Learned estimates of DFT results for possibly hypothetical materials

| crystal | symmetry | case | functional | remark | result |
|---|---|---|---|---|---|
| F7Nb | #225 | - | ML-r2SCAN | - | predicted band gap 4.12 eV |
| Sr2CaAlO4Cl | R3m | - | ML-r2SCAN | - | ε_∞ 3.12 |
| KNaLaNbO5 | #129 | Au_O defect, growth conditions most conducive to defect formation | ML-r²SCAN with HSE06 band edges | further charges may be stable | formation energy with the Fermi level at midgap 2.35 eV |
| glassy Ge36Sb14Te50 (at.%) | - | - | ML-r²SCAN with HSE06's shift | a learned potential made the glass; this method failed a lab check | predicted band gap energy by the Tauc method 0.42 eV |